Predictions of a model fitted to DFT for possibly hypothetical materials (not calculations):

Compound	Symmetry	System	Functional	Remark	Charge-state transition level (+1/0) referenced to the VBM [eV]
Zn2SnSiSb4	I-4, no. 82	phosphorus substituting for silicon	ML-r²SCAN with HSE06 band edges	further charges may be stable	0.6
Sn(SO3)2 (tin(IV) sulfite)	P21/c, no. 14	missing oxygen atom	ML-HSE06	further charges may be stable	2.1
Mg3ZnO4	P-43m, no. 215	zinc-on-oxygen antisite defect	ML-HSE06	further charges may be stable	3.4
Sr2BN2F	Pnma, no. 62	carbon substituting for nitrogen	ML-HSE06	further charges may be stable	0.5
Bi3Al5O12	Ia-3d, no. 230	chromium substituting for aluminum	ML-r²SCAN with HSE06 band edges	further charges may be stable	2.5
K2CaPaSe4	P2/m	Pa vacancy	ML-r²SCAN with HSE06 band edges	further charges may be stable	0.6
KNaLiNp3S6	P-3m1, no. 164	chlorine substituting for sulfur	ML-HSE06	further charges may be stable	1.3
Sr3In2P4	Pnnm, no. 58	tin substituting for indium	ML-HSE06	further charges may be stable	1.3
SrBiSbO6	P312, no. 149	interstitial hydrogen atom	ML-HSE06	further charges may be stable	2.9
CsSc3F10	Pmma, no. 51	magnesium substituting for scandium	ML-HSE06	further charges may be stable	0.6
Ti8MnZnO19	I222, no. 23	interstitial hydrogen atom	ML-r²SCAN with HSE06 band edges	further charges may be stable	3.0
MoO3 (molybdenum trioxide)	P-1, no. 2	missing oxygen atom	ML-r²SCAN with HSE06 band edges	further charges may be stable	2.9
WMoS4	Cmm2	interstitial Mo	ML-HSE06	further charges may be stable	1.0
CaIn2S4 (calcium indium sulfide)	Fddd, no. 70	native sulfur interstitial	ML-r²SCAN+rVV10 with HSE06 band edges	further charges may be stable	0.7
K2GeSe3	P-1, no. 2	antimony substituting for germanium	ML-r²SCAN+rVV10 with HSE06 band edges	further charges may be stable	1.2
Ge5Si11	Cm, no. 8	phosphorus substituting for germanium	ML-r²SCAN with HSE06 band edges	further charges may be stable	1.0
InPS4	P-42c, no. 112	fluorine substituting for sulfur	ML-DD-RSH-CAM	further charges may be stable	2.0
La2GaN3	C2/c, no. 15	chromium substituting for gallium	ML-r²SCAN with HSE06 band edges	further charges may be stable	2.2
Nb3Sb2Te5	I-43m, no. 217	fluorine substituting for tellurium	ML-DD-RSH-CAM	further charges may be stable	0.6
ScAl4P5	Cmc21, no. 36	missing phosphorus atom	ML-HSE06	further charges may be stable	1.6
Sr2In2O5	Ima2	V on Sr's site	ML-r²SCAN with HSE06 band edges	further charges may be stable	2.2
Zn2GeSiN4	I-4	Ca on Zn's site	ML-HSE06	further charges may be stable	0.2
Sr6CaHf(BO3)6	R-3, no. 148	niobium substituting for hafnium	ML-r²SCAN with HSE06 band edges	further charges may be stable	3.4
Mg2ZnSe2S	Cmc21, no. 36	scandium substituting for magnesium	ML-r²SCAN with HSE06 band edges	further charges may be stable	3.0
MgZnO2	P3m1, no. 156	thulium substituting for zinc	ML-r²SCAN with HSE06 band edges	further charges may be stable; 4f levels left out	3.4
K2Na2OBr2	I4/mmm, no. 139	oxygen-on-bromine antisite defect	ML-r²SCAN+rVV10 with HSE06 band edges	further charges may be stable	0.6
wurtzite-kesterite copper zinc silicon sulfide	-	phosphorus substituting for silicon	ML-HSE06	further charges may be stable	1.8
Ta9VO25	I-4	W on Ta's site	ML-r²SCAN with HSE06 band edges	further charges may be stable	3.3
ScGa3N4	Cm, no. 8	holmium substituting for scandium	ML-r²SCAN with HSE06 band edges	further charges may be stable; 4f levels left out	0.2
ZnGa2SiN4	I-42m, no. 121	missing zinc atom	ML-r²SCAN with HSE06 band edges	further charges may be stable	0.9
NaLiGa2Te2S2	P-4m2, no. 115	native lithium interstitial	ML-r²SCAN with HSE06 band edges	further charges may be stable	2.1
AcCl3 (actinium chloride)	P63/m, no. 176	selenium substituting for chlorine	ML-DD-RSH-CAM	further charges may be stable	3.1